Estimates, from a fitted model

Columns: ML-estimated fundamental band gap [eV]; ML-estimated Debye temperature [kelvins]; ML-estimated elastic modulus [GPa]
Rb₂Cd₂Te₃O₁₂ = 2.89 336 109
Ga₁.₄O₃Sc₀.₆ = 5.04 598 236
Ta₂PtS₆ = 0.74 236 72
Gd3Fe5Sb6P2O32 = 2.41 468 162
Gd1.7Sc0.3O3 = 5.65 405 167
GaAs₀.₉₇Bi₀.₀₃ = 1.18 332 108
LiCdAs = 0.60 299 81
In₂TeS₂ = 1.98 179 31.3
K₂Zn₂Te₃ = 2.45 173 30.6
FeRh₂S₄F = 0.85 307 94
CrBi₂(PbO₂)₆ = 2.14 184 43.2
LaZnP₀.₉₉As₀.₀₁O = 1.64 365 115
Zn₀.₉₆Sr₀.₀₄Se = 2.69 267 70
Y₂VNiO₆ = 1.19 487 195
KCu₃Pd₃F₁₉ = 1.92 278 47.2
EuCu₂GeSe₃S = 1.97 229 60